Learned estimates of DFT results for possibly hypothetical materials (not first-principles results).

Crystal & Functional & Remark & Electron injection barrier [eV] \\
\hline
Pm-3m SrTl(110) on F-43m GaP(110) & ML-r²SCAN+rVV10 with HSE06 band edges & this method failed a lab check & 1.3 \\